Machine-learning estimates for real and hypothetical materials (not calculations):

When Se migration by the vacancy mechanism in TlGeSe3 in P21/c (charge: -2, path: the easiest) is calculated with ML-r2SCAN+rVV10 on a learned potential's paths, the migration barrier is 0.66 eV.
When a TlHf electrode on a-HfO2 is calculated with ML-DFT (r2SCAN) (remark: a learned potential made the glass; this method failed a lab check), the effective work function is 3.57 eV.
We ran ML-DFT (r2SCAN) on Cu with P in solid solution (450 K) and found that its free energy of segregation to grain boundaries is -0.89 eV.
We ran ML-r2SCAN+rVV10 with HSE06 band edges on an oxygen atom occupying an arsenic lattice site (O_As) in rhombohedral CdAlAsSe in R3m, No. 160 (at the defect's most favorable μ limit) (remark: further charges may be stable) and found that its formation energy with Fermi level in mid gap is 2.92 eV.
We ran ML-hybrid DFT (HSE06) on monoclinic Y2Te2O7 in P2/c, No. 13 and found that its predicted band gap is 3.77 eV.
We ran ML-DFT (r2SCAN) on the neutral fluorine vacancy (V_F) in trigonal ScNbCaO3F in P3, No. 143 (F-rich conditions) and found that its formation energy is 5.81 eV.
When a nitrogen atom occupying a tellurium lattice site (N_Te) in rhombohedral SrLaSbTe in R3m, No. 160 (at the defect's most favorable μ limit) is calculated with ML-r2SCAN+rVV10 with HSE06 band edges (remark: further charges may be stable), the formation energy with Fermi level in mid gap is 1.45 eV.
When Cu with Hf in solid solution (900 K) is calculated with ML-DFT (r2SCAN), the free energy of segregation to grain boundaries is -0.82 eV.
When tetragonal CaIr2Si2 in I4/mmm, No. 139 is calculated with ML-DFT (r2SCAN), the phonon-limited resistivity at 300 K is 12.5 μΩ cm.
When the (150) surface of Ba2TbInSb4Se10S in Cmc21 (from the bulk band edges) is calculated with ML-DFT (r2SCAN) (remark: 4f levels left out), the ionization energy is 5.27 eV.
We ran ML-DFT (r2SCAN) on orthorhombic GaPdSi in Pnma, No. 62 (remark: without LO-TO splitting) and found that its highest zone-center phonon frequency is 348 cm-1.
We ran ML-DFT (r2SCAN) on LiMgCd3InO6 in C2 and found that its mean electron effective mass is 0.242 m_e.
We ran ML-r2SCAN+D3 on Ga0.09Si0.08As0.3S0.53 glass (remark: a learned potential made the glass) and found that its predicted gap without tail states is 1.92 eV.
We ran ML-DFT (r2SCAN) on Zn3S4 in I-43d and found that its bulk modulus is 61 GPa.
We ran ML-r2SCAN+rVV10 on orthorhombic Rb2PrBr5 in Pnma, No. 62 (temperature: 300 K) and found that its isotopically pure lattice thermal conductivity is 0.48 W/(m K).
When triclinic Ba3V2O8 (barium orthovanadate) in P-1, No. 2 is calculated with ML-r2SCAN and HSE06, the electronic permittivity is 3.37.
We ran ML-r2SCAN+rVV10 on Pc Ag2ZnSiO4(010) covered by Im-3m Na(100) (remark: this method failed a lab check) and found that its work of separation is 1.66 J/m².
When hexagonal Sc6VGa2 in P-62m, No. 189 is calculated with ML-DFT (r2SCAN), the shear modulus is 42.0 GPa.
When La0.5Bi0.5GaO3/LaSc0.75Lu0.25O3 on SrTiO3(001) is calculated with an ML model of a dielectric-dependent hybrid+SOC (remark: this method failed a lab check), the hole barrier from the first layer into the second is 0.30 eV.
When amorphous Ge36Si11S53 is calculated with ML-r2SCAN with HSE06's shift (remark: a learned potential made the glass; this method failed a lab check), the predicted Tauc gap is 1.25 eV.
We ran ML-r2SCAN+rVV10 on Pnma Sr2Si(100) covered by Fm-3m LiF(100) (remark: this method failed a lab check) and found that its work of separation is 0.33 J/m².
When orthorhombic CaSrZnSe3 in Pnma, No. 62 is calculated with ML-r2SCAN+rVV10, the bulk modulus is 47.4 GPa.
We ran an ML model of the study of a defect (r2SCAN+rVV10, against HSE06's band edges, with one trapped carrier's self-interaction removed) on a lithium atom occupying a magnesium lattice site (Li_Mg) in trigonal Mg2Al2Te2S3 in P-3m1, No. 164 (remark: further charges may be stable) and found that its defect's formation energy in mid-gap, under the growth that favours it is 0.63 eV.
When Ta2Se/c-BN(001) is calculated with ML-DFT (r2SCAN), the interface energy is 3.50 J/m².